Estimated by a model fitted to DFT

ML-estimated HSE06 predicts that C substituting for Mg with C on the O sublattice as its nearest neighbour in MgO in Fm-3m has a binding energy in the neutral charge state of 6.43 eV.

ML-estimated HSE06 predicts that a complex of a single W atom replacing Hf and one Mn atom in place of a host Hf atom at nearest-neighbour separation in monoclinic HfO2 has a binding energy for all-neutral constituents of 2.6 eV.